A fitted model's guesses for materials that may not exist (not first-principles results)

When Be2SnSiN4 (C2/c) is calculated with ML-r2SCAN, the shear modulus is 135 GPa.